Surrogate-model predictions

{"compound": "zinc-blende ZnS", "space_group": "F4̄3m, #216", "system": "Ta interstitial migration, q=+2", "method": "ML-DFT-r2SCAN", "migration barrier [eV]": 1.28}
{"compound": "tetragonal tin monoxide", "space_group": "P4/nmm, #129", "system": "As interstitial migration, q=+5", "method": "ML-estimated DFT-r2SCAN", "migration barrier [eV]": 1.43}
{"compound": "tetragonal zirconia", "space_group": "P4₂/nmc, #137", "system": "Mg interstitial migration, q=+2", "method": "estimated DFT-r2SCAN", "migration barrier [eV]": 2.11}
{"compound": "rutile titanium dioxide", "space_group": "P4₂/mnm, #136", "system": "diffusion of the Be_Ti-V_Ti complex, q=-6", "method": "ML-predicted DFT-r2SCAN", "migration barrier [eV]": 1.48}